Neural-network predictions for real and hypothetical materials:

compound & space group & system & theory & remark & result \\
\hline
amorphous As42Sn4Se54 & - & - & ML-r2SCAN+rVV10 & a learned potential made the glass & formation energy per atom -0.05 eV per atom \\
Sr2Ca4Pd3O12 & P21/c & - & ML-r2SCAN & - & ion-clamped dielectric constant (r²SCAN) 6.16 \\
GeSbSm2(150) & Cmcm, no. 63 & - & ML-r2SCAN & - & surface energy σ 0.72 J/m2 \\
AsLi5O5 & C2/m, no. 12 & - & ML-HSE06 & - & estimated energy gap 4.73 eV \\
Ca-La-Y compound CaLa3Y3 & P-1, no. 2 & - & ML-r2SCAN & - & ħω_p 1.67 eV \\
Pm-3m Ni3Ge(110) on I4mm BaSrTi2O6(110) [perovskite (100)] & - & - & ML-r2SCAN+rVV10 with HSE06 band edges & this method failed a lab check & electron Schottky barrier 0.44 eV \\
chromium scandium nitride Cr2Sc2N5 & C2/m, no. 12 & - & ML-r2SCAN & - & heat of formation -1.14 eV per atom \\
lead niobium vanadium oxide PbNb2V2O11 & P1, no. 1 & - & ML-r2SCAN & - & modulus of rigidity 38.2 GPa \\
Y0.7Lu0.3O0.91N0.39/Ge7Sn heterojunction & - & - & ML-r2SCAN with hybrid band edges & a learned potential made the glass; this method failed a lab check & conduction band discontinuity (barrier for electrons) 2.23 eV \\
Ta & P6_3/mmc, no. 194 & dilute La impurity & ML-r2SCAN & - & solution energy relative to the elemental solute 2.76 eV \\
Sc(0001)/ZrC(001) stack & - & - & ML-r2SCAN+rVV10 & this method failed a lab check & ideal work of separation 2.84 J/m2 \\
barium nickel niobium oxide Ba3NiNb2O9 & P-3m1, no. 164 & (0001)-oriented surface, from the bulk band edges & ML-r2SCAN+U & - & ionisation energy 4.66 eV \\